# Estimates from a network trained on simulations for materials that may not exist

When P4/mmm MnIr(112) on Pm-3m SrTiO3(100) is calculated with ML-r²SCAN+rVV10, the interface dipole Δ is 0.11 eV.
We ran ML-r²SCAN+rVV10 on Pm-3m ScPt3(110) on Fd-3m Ge(110) and found that its interface dipole Δ is 0.05 eV.
We ran ML-r²SCAN+rVV10 on BeSe(110) on a monoclinic Ga$_{2}$O$_{3}$(100) substrate, lattice match 2 and found that its interface dipole Δ is 0.78 eV.
When AgCuS(001) on an AgFeO$_{2}$(0001) [P6$_{3}$/mmc] substrate is calculated with ML-r²SCAN+rVV10, the interface dipole Δ is 1.01 eV.
When Fm-3m BaO(100) on I-42m Cu2WS4(001) is calculated with ML-r²SCAN+rVV10, the interface dipole Δ is -0.99 eV.
We ran ML-r²SCAN+rVV10 on CaCl$_{2}$(110) on an AlN(10$\bar{1}$0) substrate and found that its interface dipole Δ is 0.93 eV.
We ran ML-r²SCAN+rVV10 on Fm-3m BaF2(111) on Fd-3m Si(100), fit 2 and found that its interface dipole Δ is -1.93 eV.
We ran ML-r²SCAN+rVV10 on Ti$_{2}$GaN(0001) on a tetragonal HfO$_{2}$(101) substrate and found that its interface dipole Δ is 1.35 eV.
When Ca$_{3}$BiN(110) on a triclinic HfZrO$_{4}$(101) [baddeleyite (-101)] substrate is calculated with ML-r²SCAN+rVV10, the interface dipole Δ is -1.12 eV.
We ran ML-r²SCAN+rVV10 on KZnF$_{3}$(110) on a NaHF$_{2}$(01$\bar{1}$2) substrate and found that its interface dipole Δ is 1.12 eV.
When hexagonal Si$_{3}$N$_{4}$(10$\bar{1}$0) on a BeS(100) substrate, lattice match 2 is calculated with ML-r²SCAN+rVV10, the interface dipole Δ is 0.39 eV.
When CsF(110) on a Li$_{3}$As(0001) substrate is calculated with ML-r²SCAN+rVV10, the interface dipole Δ is -1.72 eV.
We ran ML-r²SCAN+rVV10 on I-42d CuAlTe2(103) on C2/c Nb2O5(001) and found that its interface dipole Δ is 0.19 eV.
We ran ML-r²SCAN+rVV10 on YVO$_{4}$(100) on a MgCl$_{2}$(0001) substrate and found that its interface dipole Δ is 0.15 eV.
We ran ML-r²SCAN+rVV10 on Ti$_{3}$AlN(110) on a Pr$_{2}$O$_{2}$Se(0001) substrate and found that its interface dipole Δ is 1.17 eV.
We ran ML-r²SCAN+rVV10 on Bi$_{4}$Te$_{3}$(10$\bar{1}$4) on a BeSe(100) substrate and found that its interface dipole Δ is -0.85 eV.
We ran ML-r²SCAN+rVV10 on YTaO$_{4}$(001) on a cubic CdSe(110) substrate and found that its interface dipole Δ is -0.02 eV.
We ran ML-r²SCAN+rVV10 on cubic HfO$_{2}$(111) on a MgB$_{7}$(001) substrate and found that its interface dipole Δ is -0.36 eV.
We ran ML-r²SCAN+rVV10 on Im-3m V(100) on Pca21 Bi2MoO6(100) and found that its interface dipole Δ is -1.13 eV.
We ran ML-r²SCAN+rVV10 on R-3m PtCoO2(0001) on P4/nmm BaHCl(001) and found that its interface dipole Δ is 1.67 eV.
We ran ML-r²SCAN+rVV10 on Cu$_{3}$NbS$_{4}$(100) on a Si$_{2}$CN$_{4}$(100) substrate and found that its interface dipole Δ is -1.13 eV.
We ran ML-r²SCAN+rVV10 on Al(110) on an Ar(111) substrate, lattice match 2 and found that its interface dipole Δ is 0.29 eV.
We ran ML-r²SCAN+rVV10 on CsO(010) on a cubic C(111) substrate, lattice match 2 and found that its interface dipole Δ is -2.79 eV.
We ran ML-r²SCAN+rVV10 on I4/mmm NbPd3(001) on Fd-3m Ge(100), fit 3 and found that its interface dipole Δ is 0.26 eV.
When TeO$_{2}$(101) on a cubic GeTe(100) substrate is calculated with ML-r²SCAN+rVV10, the interface dipole Δ is -0.46 eV.
We ran ML-r²SCAN+rVV10 on Cu$_{2}$SiS$_{3}$(010) on a LiOH(001) substrate and found that its interface dipole Δ is 0.54 eV.
When R-3c LaAlO3(01-12) on P63/mmc MgMoN2(10-12) is calculated with ML-r²SCAN+rVV10, the interface dipole Δ is -2.42 eV.
We ran ML-r²SCAN+rVV10 on TlCl(110) on a WSe$_{2}$(0001) substrate, lattice match 2 and found that its interface dipole Δ is 0.07 eV.
We ran ML-r²SCAN+rVV10 on Li$_{2}$S(110) on a LaGaO$_{3}$(001) substrate and found that its interface dipole Δ is -0.08 eV.
We ran ML-r²SCAN+rVV10 on Ag$_{3}$Sn(001) on a KMgF$_{3}$(100) substrate and found that its interface dipole Δ is 0.51 eV.
We ran ML-r²SCAN+rVV10 on TiAl$_{3}$(101) on an AlN(10$\bar{1}$0) substrate and found that its interface dipole Δ is 0.79 eV.
We ran ML-r²SCAN+rVV10 on NbAs(001) on a WSe$_{2}$(0001) substrate and found that its interface dipole Δ is -0.15 eV.